ML-r²SCAN+rVV10 gives amorphous B87Mo7Si6 oxide (remark: a learned potential made the glass) a formation energy of -2.56 eV/atom.